Estimated by a model fitted to DFT

We ran surrogate hybrid DFT (HSE06) on a Ni–S defect pair (Ni_i–S_Ge) in diamond-cubic germanium in No. 227 (remark: shallow levels aren't counted) and found that its trap level E_t − E_v (+/2+) is 0.13 eV.
We ran ML-estimated hybrid DFT (HSE06) on a Li–F defect pair (Li_i–F_C) in diamond (carbon) (remark: shallow levels aren't counted) and found that its trap level E_t − E_v (+/2+) is 0.85 eV.
We ran ML-hybrid DFT (HSE06) on a Be–Al defect pair (Be_Hf–Al_Hf) in HfSiO4 (hafnium silicate) in No. 141 (remark: shallow levels aren't counted) and found that its trap level E_t − E_v (+/2+) is 0.1 eV.
We ran estimated hybrid DFT (HSE06) on a Li–H defect pair (Li_i–H_i) in α-quartz silica in No. 154 (remark: shallow levels aren't counted) and found that its trap level E_t − E_v (0/2+) is 3.59 eV.
When a C–Ba defect pair (C_O–Ba_Zr) in m-zirconium dioxide is calculated with ML-hybrid DFT (HSE06) (remark: shallow levels aren't counted), the trap level E_t − E_v (-/2+) is 3.34 eV.
We ran estimated hybrid DFT (HSE06) on B on Ca's site next to a vacancy of F in CaF2 in Fm-3m (remark: shallow levels aren't counted) and found that its trap level E_t − E_v (2+/3+) is 0.54 eV.
We ran ML-hybrid DFT (HSE06) on an O–Mo defect pair (O_C–Mo_C) in 4H-silicon carbide in No. 186 (remark: shallow levels aren't counted) and found that its trap level E_t − E_v (0/+) is 2.19 eV.
When a Br–Be defect pair (Br_N–Be_B) in zinc-blende boron nitride is calculated with ML-estimated hybrid DFT (HSE06) (remark: shallow levels aren't counted), the trap level E_t − E_v (-/+) is 5.41 eV.
We ran ML-hybrid DFT (HSE06) on a Cl–Sc defect pair (Cl_i–Sc_Mg) in periclase (magnesium oxide) (remark: shallow levels aren't counted) and found that its trap level E_t − E_v (0/+) is 3.71 eV.
When a W–La defect pair (W_Mo–La_Mo) in 2H-molybdenum disulphide is calculated with ML-estimated hybrid DFT (HSE06) (remark: shallow levels aren't counted), the trap level E_t − E_v (0/+) is 0.03 eV.
When a H–O defect pair (H_i–O_Ge) in zinc-blende SiGe (an ordered alloy) is calculated with ML-hybrid DFT (HSE06) (remark: shallow levels aren't counted), the trap level E_t − E_v (0/+) is 0.72 eV.
We ran ML-predicted hybrid DFT (HSE06) on a Mn–Na defect pair (Mn_i–Na_Al) in wurtzite aluminum nitride (remark: shallow levels aren't counted) and found that its trap level E_t − E_v (-/0) is 3.3 eV.
We ran ML-predicted hybrid DFT (HSE06) on Fe on Ga's site next to a vacancy of O in InGaZnO4 in P2/m (an ordered alloy) (remark: shallow levels aren't counted) and found that its trap level E_t − E_v (+/2+) is 1.77 eV.
We ran ML-estimated hybrid DFT (HSE06) on a Li–Ge defect pair (Li_i–Ge_Al) in α-aluminum oxide in No. 167 (remark: shallow levels aren't counted) and found that its trap level E_t − E_v (0/2+) is 4.98 eV.
When interstitial Cu next to interstitial F in diamond cubic Si in Fd-3m is calculated with ML-predicted hybrid DFT (HSE06) (remark: shallow levels aren't counted), the trap level E_t − E_v (0/2+) is 0.27 eV.
We ran surrogate hybrid DFT (HSE06) on a Ti–O defect pair (Ti_W–O_S) in 2H-tungsten disulfide (remark: shallow levels aren't counted) and found that its trap level E_t − E_v (2-/-) is 0.71 eV.
When interstitial C next to interstitial Co in 2H-WSe2 in P63/mmc is calculated with estimated hybrid DFT (HSE06) (remark: shallow levels aren't counted), the trap level E_t − E_v (0/+) is 0.95 eV.
We ran ML-predicted hybrid DFT (HSE06) on a K–Al defect pair (K_Ga–Al_Ga) in beta-gallium(III) oxide in No. 12 (remark: shallow levels aren't counted) and found that its trap level E_t − E_v (0/+) is 0.71 eV.
When a Zn–Li defect pair (Zn_Ge–Li_Ge) in argutite (germania) is calculated with surrogate hybrid DFT (HSE06) (remark: shallow levels aren't counted), the trap level E_t − E_v (3-/2-) is 1.97 eV.
We ran estimated hybrid DFT (HSE06) on a F–S defect pair (F_i–S_O) in sinoite (disilicon dinitride oxide) (remark: shallow levels aren't counted) and found that its trap level E_t − E_v (-/0) is 2.03 eV.
When an As–Al defect pair (As_Ga–Al_Ga) in zinc-blende gallium phosphide in No. 216 is calculated with estimated hybrid DFT (HSE06) (remark: shallow levels aren't counted), the trap level E_t − E_v (+/2+) is 0.81 eV.
When a Si–Ga defect pair (Si_O–Ga_Sr) in tetragonal STO is calculated with estimated hybrid DFT (HSE06) (remark: shallow levels aren't counted), the trap level E_t − E_v (5+/7+) is 1.52 eV.
When a Ta–S defect pair (Ta_Ga–S_As) in zinc-blende gallium arsenide in No. 216 is calculated with ML-estimated hybrid DFT (HSE06) (remark: shallow levels aren't counted), the trap level E_t − E_v (+/2+) is 0.34 eV.
We ran ML-estimated hybrid DFT (HSE06) on a Te–Lu defect pair (Te_O–Lu_Y) in cubic yttria (remark: shallow levels aren't counted) and found that its trap level E_t − E_v (0/2+) is 1.72 eV.